Estimated by a model fitted to DFT

Compound; Functional; Remark; Work of separation [J m⁻²]
IrO2 (100) [P4_2/mnm] grown on Ta3B2 (110) [P4/mbm]; surrogate r2SCAN+rVV10; -; 5.78
Zr3Te (110) [I-4] grown on ZnGa2Te4 (100) [I-4]; surrogate r2SCAN+rVV10; this method failed a lab check: work of separation; 2.51
La (001) on top of Mo2C (110) (ζ-Fe2N type); surrogate r2SCAN+rVV10; this method has passed no lab check, and failed one on pairs that react; 3.13
PdCu3 (111) [Pm-3m] grown on ZrH2 (101) [I4/mmm]; surrogate r2SCAN+rVV10; -; 2.66
MnIr (112) [P4/mmm] grown on Pt2Si (101) [I4/mmm]; surrogate r2SCAN+rVV10; -; 3.44
Ta (110) [Im-3m] grown on TiAl3 (112) [I4/mmm]; surrogate r2SCAN+rVV10; -; 3.94
Nb6C5 (110) [C2/m] grown on Li2Se (111) [Fm-3m]; surrogate r2SCAN+rVV10; this method failed a lab check: work of separation; 1.58
MgB4 (100) [Pnma] grown on Dy2O2Te (101) [I4/mmm]; surrogate r2SCAN+rVV10; -; 1.15
Nb5Si3 (110) [I4/mcm] grown on Pt (111) [Fm-3m]; surrogate r2SCAN+rVV10; -; 5.16
MnAl (001) [P4/mmm] grown on Fe3Si (100) [Fm-3m]; surrogate r2SCAN+rVV10; -; 5.95
P63/mmc Nb2AlC(0001) on P6/mmm TiB2(10-12); surrogate r2SCAN+rVV10; -; 4.52
Zr3O (10-11) [R-3c] grown on TaAs (103) [I4_1md]; surrogate r2SCAN+rVV10; -; 2.79
Pnma Ni2Si(100) on Fd-3m Bi2Ir2O7(100); surrogate r2SCAN+rVV10; -; 2.25
Fm-3m Rh(111) on P63/mmc NiSb(10-10); surrogate r2SCAN+rVV10; -; 2.59
I4/mmm Pt2Si(112) on Pm-3m HoRh(100); surrogate r2SCAN+rVV10; -; 3.81
Yb (100) [Fm-3m] grown on Fe3O4 (100) [Fd-3m]; surrogate r2SCAN+rVV10; -; 2.26
Pm-3n V3Sb(111) on P-3m1 MgAl2C2(0001); surrogate r2SCAN+rVV10; this method failed a lab check: work of separation; 2.93
Zr2Se (100) [Pnnm] grown on RbHoS2 (0001) [R-3m]; surrogate r2SCAN+rVV10; this method failed a lab check: work of separation; 0.28
RbCl (100) [Fm-3m] grown on HgF2 (111) [Fm-3m]; surrogate r2SCAN+rVV10; -; 0.46
PdCu3 (110) [Pm-3m] grown on Si (110) [Fd-3m]; surrogate r2SCAN+rVV10; this method failed a lab check: work of separation; 3.14
NaInSe2 (10-11) [R-3m] grown on GaGeTe (0001) [R-3m]; surrogate r2SCAN+rVV10; -; 0.22
ZrSi (001) [Cmcm] grown on Zr (10-11) [P6_3/mmc]; surrogate r2SCAN+rVV10; -; 3.23
Pm-3m PrMg(100) on Pm-3m PrHg(110); surrogate r2SCAN+rVV10; -; 1.9
P-4m2 CdZnTe2(001) [zincblende (100)] on Fm-3m KCl(100); surrogate r2SCAN+rVV10; -; 0.32
CdS (0001)A [P6_3mc] grown on CaZn2P2 (0001) [P-3m1]; surrogate r2SCAN+rVV10; -; 0.75
Zr5Ge3 (0001) [P6_3/mcm] grown on La2O2Te (101) [I4/mmm]; surrogate r2SCAN+rVV10; this method failed a lab check: work of separation; 1.65
Fm-3m Co2MnSi(110) on P42/mnm IrO2(100); surrogate r2SCAN+rVV10; -; 3.15
ZnGeP2 (100) [I-42d] grown on Ge2ON2 (110) [Cmc2_1]; surrogate r2SCAN+rVV10; -; 1.89
PtSn (10-10) [P6_3/mmc] grown on WC (10-10) [P-6m2]; surrogate r2SCAN+rVV10; -; 1.95
CoPt (100) [P4/mmm] grown on ZnCN2 (110) [I-42d]; surrogate r2SCAN+rVV10; this method failed a lab check: work of separation; 1.11
Ca (100) [Fm-3m] grown on Ba3MgNb2O9 (01-11) [P-3m1]; surrogate r2SCAN+rVV10; this method failed a lab check: work of separation; 2.41
IrO2 (101) [P4_2/mnm] grown on Re (0001) [P6_3/mmc]; surrogate r2SCAN+rVV10; -; 3.98